Machine-learning estimates, not calculations

NaH(100) (Fm-3m) on top of ScVO4(101) (I41/amd) was studied in estimated r2SCAN+rVV10, where its ideal work of separation (W_sep) equals 0.9 J/m^2.
Zn(0001) (P63/mmc) on top of GaSe(0001) (P-6m2) was studied in estimated r2SCAN+rVV10 (remark: this method failed a lab check: work of separation), where its ideal work of separation (W_sep) equals 0.4 J/m^2.
Within estimated r2SCAN+rVV10, YN(100) (Fm-3m) on top of CsCuO(100) (Cmcm) is found to have an ideal work of separation (W_sep) of 0.8 J/m^2.
NaBr(100) (Fm-3m) on top of ZnGa2O4(100) (Fd-3m) was studied in estimated r2SCAN+rVV10, where its ideal work of separation (W_sep) equals 0.8 J/m^2.
Nb2Se(001) (C2/m) on top of Pt(111) (Fm-3m) was studied in estimated r2SCAN+rVV10, where its ideal work of separation (W_sep) equals 2.4 J/m^2.
P63/mmc Ho(0001) on I41/amd NbBO4(100) was studied in estimated r2SCAN+rVV10 (remark: this method failed a lab check: work of separation), where its ideal work of separation (W_sep) equals 3.2 J/m^2.
Within estimated r2SCAN+rVV10, FePd(101) (P4/mmm) on top of CrB4(100) (Pnnm) is found to have an ideal work of separation (W_sep) of 4.1 J/m^2.
Fm-3m ScSb(100) on Cmcm Y3Ge4(001) was studied in estimated r2SCAN+rVV10, where its ideal work of separation (W_sep) equals 1.2 J/m^2.
Within estimated r2SCAN+rVV10, Mo2C(111) (Pbcn) on top of LaSF(001) (P4/nmm) (remark: this method failed a lab check: work of separation) is found to have an ideal work of separation (W_sep) of 1.7 J/m^2.
Within estimated r2SCAN+rVV10, Pnma Ir2Si(001) on I41md NbAs(103) is found to have an ideal work of separation (W_sep) of 2.7 J/m^2.
NiMnSb(111) (F-43m) on top of CuAl2(110) (I4/mcm) was studied in estimated r2SCAN+rVV10, where its ideal work of separation (W_sep) equals 2.7 J/m^2.
Within estimated r2SCAN+rVV10, Zr5Si3(0001) (P63/mcm) on top of CaF2(111) (Fm-3m) (remark: this method failed a lab check: work of separation) is found to have an ideal work of separation (W_sep) of 0.9 J/m^2.